largely disordered AlW–amorphous HfSiO₄ interface / ML-r2SCAN (remark: a learned potential made the glass; this method failed a lab check) / Φm,eff 4.02 eV
Pm-3m PrMg(110) on Fm-3m CaS(100) / ML-r²SCAN+rVV10 with HSE06 band edges (remark: this method failed a lab check; 4f levels left out) / Ec − EF at the interface 0.33 eV
BaGa2Te4 in Cccm, temperature: 300 / ML-r²SCAN+rVV10 / direction-averaged phonon thermal conductivity of the isotopically pure crystal at 300 K from the Boltzmann transport equation with r2SCAN 1.83 W/m-K
1L-MoS₂ contacted by ZrC (100) / ML-r²SCAN+rVV10 / unrelaxed separation energy per unit area 0.58 J/m2
glassy Si₀.₈₁₁C₀.₁₈₉:H (26 at.% H, mass density 1.970 g cm⁻³) / ML-r²SCAN+rVV10 (remark: a learned potential made the glass) / Young's modulus of elasticity 78 GPa
Hf2TiO6 in P42/mnm, neutral O vacancy, O-rich / ML-r2SCAN / formation enthalpy 6.48 eV
Mn₃O₄ in Cmmm / ML-r²SCAN+U / electron effective mass 1.36 m0
LuRuGe in P6̄m2, (112̄2) slab / ML-r2SCAN / workfunction 3.87 eV